{"formula": "CoPtZr2", "sg": "Pmc2_1", "case": "(110) slab", "xc": "ML-RPBE", "surface energy [J/m²]": 1.53}